Estimated by a model fitted to DFT

Formula, Functional, Remark, Interface separation energy [J m-2]
Pnma ZrPtGe(001) on Fd-3m Si(100), ML-predicted r2SCAN+rVV10, this method failed a lab check: work of separation, 3